Neural-network predictions for materials that may not exist (not simulated directly)

* PuAl8Se7Cl8O56 in P21/c: ML-r2SCAN+rVV10 shear modulus 33.2 GPa
* Ba2MgZnSb4 in I-4m2: ML-r2SCAN+rVV10 shear modulus 25.8 GPa